Estimates for ideal, clean interfaces

Calculations on molybdenum (110) on rubidium hexachloroplatinate (100) with ML-estimated r2SCAN+rVV10 (remark: this method failed a lab check: work of separation) yield a work of separation of 0.62 J m-2. With ML-estimated r2SCAN+rVV10, we obtain for Fm-3m NiSi2(111) on I4/mcm Ta2Ni(110) a work of separation of 4.51 J m-2. Calculations on tantalum dioxide (100) on hexagonal lanthanum (0001) with ML-estimated r2SCAN+rVV10 yield a work of separation of 1.77 J m-2. With ML-estimated r2SCAN+rVV10, we obtain for ScPt (110) on hafnium digermanide (010) a work of separation of 2.63 J m-2. Calculations on Fm-3m Ir2P(100) on I41/amd YSi2(103) with ML-estimated r2SCAN+rVV10 yield a work of separation of 5.48 J m-2. Calculations on Ti4O5 (101) on Pt2Si3 (0001) with ML-estimated r2SCAN+rVV10 yield a work of separation of 3.59 J m-2. Calculations on thulium (0001) on SrNb4O6 (001) with ML-estimated r2SCAN+rVV10 yield a work of separation of 2.49 J m-2. With ML-estimated r2SCAN+rVV10, we obtain for Pm-3m NbO(100) on Fm-3m Li2S(110) (remark: this method failed a lab check: work of separation) a work of separation of 1.02 J m-2. Calculations on Pnma Pt3Ge2(001) on Fm-3m Al(111) with ML-estimated r2SCAN+rVV10 yield a work of separation of 2.23 J m-2. Calculations on zinc thiogallate (100) on platinum tetrafluoride (110) with ML-estimated r2SCAN+rVV10 yield a work of separation of 0.84 J m-2. Calculations on cubic carbon (100) on ScAuSn (110) with ML-estimated r2SCAN+rVV10 yield a work of separation of 4.16 J m-2. With ML-estimated r2SCAN+rVV10, we obtain for LaZn5 (10-10) on lanthanum oxytelluride (102) (remark: this method failed a lab check: work of separation) a work of separation of 1.32 J m-2. Calculations on hexagonal niobium nitride (10-11) on niobium arsenide (103) with ML-estimated r2SCAN+rVV10 yield a work of separation of 2.91 J m-2. With ML-estimated r2SCAN+rVV10, we obtain for R-3m Pt2Te3(0001) on Pm-3m ScPd3(100) a work of separation of 1.8 J m-2. Calculations on praseodymium dihydride (111) on iron(II,III) oxide (111) with ML-estimated r2SCAN+rVV10 yield a work of separation of 2.15 J m-2. Calculations on strontium titanate (110) on hafnium triselenide (101) with ML-estimated r2SCAN+rVV10 yield a work of separation of 0.4 J m-2.